Estimated by a model fitted to DFT

hexagonal boron nitride, Si-C pair (Si_B–C_B)
functional: ML-estimated HSE06
binding energy Eb (energy released on pairing) for (C_B–Si_B)[0] from C_B[0] + Si_B[0]: 0.94 eV

gallium monoarsenide, Li-Se pair (Li_i–Se_As)
functional: ML-HSE06
binding energy Eb (energy released on pairing) for (Se_As–Li_i)[0] from Se_As[+] + Li_i[+] + 2 e⁻: -0.12 eV

zinc monoxide, P-Na pair (P_O–Na_Zn)
functional: ML-HSE06
binding energy Eb (energy released on pairing) for EF at midgap: 0.49 eV

bixbyite diindium trioxide, C-Be pair (C_i–Be_i)
functional: ML-predicted HSE06
binding energy Eb (energy released on pairing) for neutral defects: 1.34 eV

elemental silicon, Si-H pair (Si_i–H_i)
functional: estimated HSE06
binding energy Eb (energy released on pairing) for (H_i–Si_i)[+] from H_i[+] + Si_i[0]: 2.53 eV

diamond-cubic Ge in Fd-3m, N on Ge's site next to interstitial vanadium (V, which isn't a vacancy)
functional: ML-predicted HSE06
binding energy Eb (energy released on pairing) for neutral defects: 2.12 eV

4H-carborundum, Pt-Au pair (Pt_Si–Au_C)
functional: surrogate HSE06
binding energy Eb (energy released on pairing) for EF at midgap: 1.98 eV

carbon in Fd-3m, no. 227, Te-Sb pair (Te_C–Sb_C)
functional: estimated HSE06
binding energy Eb (energy released on pairing) for (Sb_C–Te_C)[0] from Sb_C[+] + Te_C[0] + e⁻: -0.59 eV

magnesium monoxide, Ti-K pair (Ti_Mg–K_Mg)
functional: ML-estimated HSE06
binding energy Eb (energy released on pairing) for (K_Mg–Ti_Mg)[+] from K_Mg[−] + Ti_Mg[2+]: 1.11 eV

rutile GeO2 in P42/mnm, Sr on Ge's site next to interstitial H
functional: ML-predicted HSE06
binding energy Eb (energy released on pairing) for (Sr_Ge–H_i)[2+] from Sr_Ge[+] + H_i[+]: 0.42 eV

indium gallium zinc oxide in P2/m, no. 10, Fe-F pair (Fe_i–F_O), an ordered alloy
functional: estimated HSE06
binding energy Eb (energy released on pairing) for (F_O–Fe_i)[+] from F_O[+] + Fe_i[0]: 0.21 eV

indium monophosphide, Be-Ge pair (Be_i–Ge_In)
functional: estimated HSE06
binding energy Eb (energy released on pairing) for (Ge_In–Be_i)[3+] from Ge_In[+] + Be_i[2+]: -0.67 eV

zinc-blende Si0.5Ge0.5 in F-43m, no. 216, pair made of a Zn dopant on a Ge site and a vanadium dopant on a Ge site, an ordered alloy
functional: ML-estimated HSE06
binding energy Eb (energy released on pairing) for (vanadium_Ge–Zn_Ge)[−] from vanadium_Ge[+] + Zn_Ge[2−]: 0.63 eV

rutile titanium(IV) oxide in P4_2/mnm, no. 136, P-B pair (P_Ti–B_Ti)
functional: ML-HSE06
binding energy Eb (energy released on pairing) for (B_Ti–P_Ti)[+] from B_Ti[0] + P_Ti[+]: 0.34 eV

2H-moly disulfide in P6_3/mmc, no. 194, Se-In pair (Se_S–In_Mo)
functional: ML-predicted HSE06
binding energy Eb (energy released on pairing) for (In_Mo–Se_S)[−] from In_Mo[−] + Se_S[0]: -0.03 eV

ordered Hf0.5Zr0.5O2 in Pc, no. 7, Sc-Ca pair (Sc_Zr–Ca_Zr), an ordered alloy
functional: ML-estimated HSE06
binding energy Eb (energy released on pairing) for (Ca_Zr–Sc_Zr)[−] from Ca_Zr[0] + Sc_Zr[−]: 0.47 eV

alpha-aluminum(III) oxide in R-3c, no. 167, Co-Ti pair (Co_i–Ti_Al)
functional: estimated HSE06
binding energy Eb (energy released on pairing) for (Ti_Al–Co_i)[2+] from Ti_Al[+] + Co_i[+]: -0.18 eV

monoclinic zirconium(IV) oxide, F-vacancy pair (F_i–V_Zr)
functional: ML-estimated HSE06
binding energy Eb (energy released on pairing) for (V_Zr–F_i)[3−] from V_Zr[2−] + F_i[−]: 1.5 eV

hafnium(IV) oxide in Pca2_1, no. 29, Cu-Zr pair (Cu_i–Zr_Hf)
functional: ML-HSE06
binding energy Eb (energy released on pairing) for (Zr_Hf–Cu_i)[3−] from Zr_Hf[−] + Cu_i[2−]: 0.34 eV

2H-tungsten(IV) selenide in P6_3/mmc, no. 194, C-Be pair (C_i–Be_W)
functional: ML-predicted HSE06
binding energy Eb (energy released on pairing) for (Be_W–C_i)[0] from Be_W[2−] + C_i[2+]: 2.99 eV

gallium mononitride, N-Ca pair (N_i–Ca_Ga)
functional: ML-HSE06
binding energy Eb (energy released on pairing) for EF at the CBM: -0.18 eV

aluminium nitride, Be-As pair (Be_i–As_N)
functional: surrogate HSE06
binding energy Eb (energy released on pairing) for EF at the CBM: 0.46 eV

c-boron monoarsenide, B-S pair (B_i–S_As)
functional: ML-estimated HSE06
binding energy Eb (energy released on pairing) for EF at midgap: 1.3 eV

β-Si3N4 in P63/m, Ge on Si's site next to Zn on Si's site
functional: surrogate HSE06
binding energy Eb (energy released on pairing) for (Ge_Si–Zn_Si)[0] from Ge_Si[0] + Zn_Si[0]: 0.08 eV

monoclinic gallium sesquioxide, Li-Ti pair (Li_i–Ti_Ga)
functional: surrogate HSE06
binding energy Eb (energy released on pairing) for neutral defects: 0.03 eV

cubic yttrium sesquioxide, Li-Al pair (Li_i–Al_Y)
functional: ML-HSE06
binding energy Eb (energy released on pairing) for (Al_Y–Li_i)[−] from Al_Y[−] + Li_i[0]: 0.79 eV

hexagonal lanthanum sesquioxide, Ni-vacancy pair (Ni_i–V_La)
functional: estimated HSE06
binding energy Eb (energy released on pairing) for neutral defects: 5.08 eV

alpha-quartz silicon(IV) oxide in P3_221, no. 154, Li-F pair (Li_i–F_O)
functional: ML-predicted HSE06
binding energy Eb (energy released on pairing) for (F_O–Li_i)[0] from F_O[−] + Li_i[+]: 1.76 eV

cadmium(II) telluride, Na-Ge pair (Na_Cd–Ge_Cd)
functional: ML-predicted HSE06
binding energy Eb (energy released on pairing) for EF at the VBM: 0.67 eV

bromellite (beryllium monoxide), Ge-B pair (Ge_Be–B_Be)
functional: surrogate HSE06
binding energy Eb (energy released on pairing) for (B_Be–Ge_Be)[−] from B_Be[−] + Ge_Be[0]: 1.4 eV

tetragonal SrTiO3 in I4/mcm, W on Ti's site next to interstitial Na
functional: ML-predicted HSE06
binding energy Eb (energy released on pairing) for (W_Ti–Na_i)[3+] from W_Ti[2+] + Na_i[+]: -0.07 eV